These calculated values have been blurred a little, so none is exact

Task: estimate the approximate r²SCAN result for interstitial Ca (Ca(i)) diffusion in zinc-blende ZnS (q = +2).
Answer: E_mig for 3D diffusion 0.49 eV

Task: estimate the approximate HSE06 result for the vacancy complexed with S on a lattice site in diamond cubic Si (space group #227) (remark: at or just beyond a band edge in HSE06).
Answer: (+2/+1) charge transition level below the CBM 1.17 eV

Q: What does approximate HSE06 give for Ti incorporated on the Si sublattice complexed with P incorporated on the Si sublattice in β-Si3N4 (space group #176)?
A: The complex binding energy for (P(Si)-Ti(Si)) (q = 0) formed from P(Si) (q = +1) + Ti(Si) (q = -1) (positive means attraction) is 0.85 eV.

Q: What does approximate r²SCAN give for Br migration by the interstitial mechanism in SrTiO3 (space group I4/mcm) (tetragonal, charge +1) (remark: The lowest form's or the saddle's largest moves, in the smaller cell and then in HSE06, add up to over 0.8 Å, so HSE06's value is less sure)?
A: The E_mig for 3D diffusion is 1.06 eV.

Task: estimate the approximate HSE06 result for an O interstitial complexed with Zr incorporated on the Y sublattice in C-type Y2O3.
Answer: complex binding energy for (Zr(Y)-O(i)) (q = -1) formed from Zr(Y) (q = +1) + O(i) (q = -2) (positive means attraction) 1.03 eV

Q: What does approximate HSE06 give for Ti incorporated on the Zr sublattice complexed with Ge incorporated on the Zr sublattice in baddeleyite (ZrO2)?
A: The complex binding energy for (Ge(Zr)-Ti(Zr)) (q = 0) formed from Ge(Zr) (q = 0) + Ti(Zr) (q = 0) (positive means attraction) is 0.08 eV.

Task: estimate the approximate HSE06 result for a Hf vacancy complexed with F incorporated on the O sublattice in HfSiO4 (space group #141) (remark: the host may rearrange around F_O–v_Hf(+1)).
Answer: (+1/-1) charge transition level above the VBM 1.25 eV

Q: What does approximate HSE06 give for Re on W's site next to interstitial H in 2H-WS2 (space group P63/mmc) (remark: the donor level of Re_W is probably too deep)?
A: The complex binding energy for (Re(W)-H(i)) (q = 0) formed from Re(W) (q = 0) + H(i) (q = 0) (positive means attraction) is 1.39 eV.

Q: What does approximate HSE06 give for P migration by the interstitial mechanism in InGaAs2 (space group P-4m2) (ordered zinc-blende, charge +1)?
A: The migration barrier in the (0 0 1) plane is 0.92 eV.

Q: What does approximate HSE06 give for C on O's site next to Sr on Hf's site in monoclinic HfO2 (space group P21/c) (remark: the host may rearrange around C_O–Sr_Hf(+1))?
A: The (+1/-1) charge transition level above the VBM is 3.16 eV.

Q: What does approximate HSE06 give for N-vacancy-assisted migration of N-site C in zinc-blende BN (q = 0)?
A: The E_mig for 3D diffusion is 7.18 eV.

Q: What does approximate HSE06 give for Cl incorporated on the C sublattice complexed with Be incorporated on the Si sublattice in 4H-SiC (space group #186)?
A: The (+1/0) charge transition level above the VBM is 3.02 eV.